At the ML-DFT (PBEsol) level, Ta3Mn2Fe9Co3Sn3 (F-43m) shows an estimated band gap of 0.0 eV.

At the ML-DFT (r2SCAN) level, Co2PtZn4 (I4/mmm) shows an estimated band gap of 0.0 eV.